{"compound": "SnSe5", "space_group": "P2/m, No. 10", "system": "(10-1) surface", "method": "ML-r2SCAN+rVV10", "work function [eV]": 5.51}
{"compound": "Ti3In3Pd8", "space_group": "P-4, No. 81", "system": "(201) surface", "method": "ML-r2SCAN+rVV10", "surface energy [J/m2]": 1.74}
{"compound": "MgPt3Zn2", "space_group": "Cmmm, No. 65", "system": "(310) surface", "method": "ML-DFT (r2SCAN)", "work function [eV]": 4.57}
{"compound": "Pr3DyEr4", "space_group": "Pmn21", "system": "neutral Er vacancy, Er-rich", "method": "ML-DFT (r2SCAN)", "formation energy [eV]": 1.69}
{"compound": "Pnna BiNbO4(010) on Pnnm RuSb2(010)", "method": "ML-r2SCAN+rVV10 with HSE06 band edges", "valence offset (film less substrate) [eV]": -1.75}
{"compound": "P63/mmc Tb(0001)/P63mc ZnO(10-10) interface", "method": "ML-r2SCAN+rVV10 with HSE06 band edges", "remark": "this method failed a lab check; 4f levels left out", "electron barrier [eV]": -0.21}
{"compound": "Ca2NbN3", "space_group": "R3c, No. 161", "system": "(01-12) surface", "method": "ML-DFT (r2SCAN)", "surface energy [J/m2]": 1.15}
{"compound": "a-Al2O3 with a crystalline Al3W overlayer", "method": "ML-DFT (r2SCAN)", "remark": "a learned potential made the glass", "unrelaxed work of separation [J/m²]": 1.75}
{"compound": "elemental rhodium", "system": "Cu in dilute solid solution", "method": "ML-DFT (r2SCAN)", "heat of solution from its element [eV]": 0.30}
{"compound": "Y6Cu2P5S5", "space_group": "P3m1, No. 156", "system": "(11-20) surface", "method": "ML-RPBE", "surface energy [J/m2]": 0.71}
{"compound": "GaN/a-Zn0.9Zr0.1O1.1 interface", "method": "ML-r2SCAN with hybrid band edges", "remark": "a learned potential made the glass; this method failed a lab check", "electron barrier [eV]": -0.43}
{"compound": "MoAg2Se4 bilayer", "method": "ML-r2SCAN+rVV10", "remark": "this method failed a lab check", "work of separation [J/m²]": 0.290}
{"compound": "BaBiO(AsO4)", "space_group": "C2/m, No. 12", "system": "(001) surface, from the bulk band edges", "method": "ML-hybrid DFT (HSE06)", "ionization potential [eV]": 6.08}
{"compound": "NTaO5", "space_group": "Cc, No. 9", "method": "ML-DD-r2SCANH with spin-orbit coupling", "predicted band gap [eV]": 5.65}
{"compound": "amorphous SiO2/HfO2 with an oxide layer of 50% P and 50% La, at 3.6×10¹⁴ cations/cm²", "method": "ML-DFT (r2SCAN)", "remark": "a learned potential made the glass; this method failed a lab check; the HfO2 is largely crystalline", "threshold shift [V]": -0.494}
{"compound": "bismuth(III) bromide", "space_group": "C2/m, No. 12", "method": "ML-r2SCAN and r2SCAN+rVV10", "electronic permittivity": 4.62}